Surrogate-model predictions

| crystal | symmetry | case | method | remark | result |
|---|---|---|---|---|---|
| c-BN | - | Zn replacing a B atom next to a vacant B site | ML-predicted HSE06 | - | energy gain upon Zn_B(-1) + v_B(-1) → Zn_B–v_B(-2) 0.16 eV |
| diamond | - | N-on-C substitution directly beside Fe at an interstitial site | ML-predicted HSE06 | - | Fermi-level-dependent binding energy at the conduction band's bottom 2.28 eV |
| 4H-SiC | P63mc | Ag at a C site next to a H atom at an interstitial site | surrogate HSE06 | - | binding energy (positive if they attract) (Ag_C(-1) + H_i(+1) → Ag_C–H_i(0)) 2.13 eV |
| CaF2 | Fm-3m | P substituting for F beside Na replacing a Ca atom | ML-HSE06 | shallow levels aren't counted | transition level below conduction band (0/-1) 4.89 eV |
| AlN | P63mc | Ta(Al) diffusing via V(Al) in the -1 charge state, wurtzite | ML-r2SCAN | - | kinetic barrier to long-range diffusion 2.95 eV |
| GaP | F-43m | interstitial Mn atom [+1], zinc-blende | ML-r2SCAN | - | migration barrier 0.54 eV |
| diamond cubic Si | - | Ag at a Si site paired with B on the Si site | surrogate HSE06 | shallow levels aren't counted | +1/0 level, VBM-referenced 0.08 eV |
| α-quartz SiO2 | - | Ga_Si-H_i complex | surrogate HSE06 | - | association energy for Ga_Si(-1) + H_i(-1) → Ga_Si–H_i(-2) -0.81 eV |
| 2H-WSe2 | P63/mmc | Ge_W-Ge_W pair | surrogate HSE06 | - | binding energy (positive if they attract) (Ge_W(-1) + Ge_W(-1) → Ge_W–Ge_W(-2)) -0.14 eV |
| GaSb | F-43m | Ti(i), q = +1, zinc-blende | ML-estimated HSE06 | - | hopping barrier for long-range diffusion 1.36 eV |
| B1 MgO | - | Sc on Mg's site next to interstitial H | surrogate HSE06 | shallow levels aren't counted | location of ε(+2/0) above the valence band edge 4.06 eV |
| Al2O3 | - | I_O-V_O pair, q = +1, corundum | ML-predicted HSE06 | - | kinetic barrier to long-range diffusion 4.97 eV |
| cubic GaAs | - | Al on Ga's site next to Nb on Ga's site | estimated HSE06 | - | binding energy with pair and constituents neutral 0.03 eV |
| monoclinic ZrO2 | P21/c | F on O's site next to P on O's site | estimated HSE06 | shallow levels aren't counted | +2/0 charge-state transition energy above the VBM 2.34 eV |
| ZnSe | F-43m | Mo_Zn–V_Zn complex in charge state -1, zinc-blende | ML-estimated HSE06 | - | rate-limiting migration barrier 1.8 eV |
| monoclinic HfO2 | - | substitutional Cu on the Hf sublattice paired with an Y atom occupying a Hf site | surrogate HSE06 | - | binding energy (positive if they attract) (Cu_Hf(-2) + Y_Hf(-1) → Cu_Hf–Y_Hf(-3)) -0.11 eV |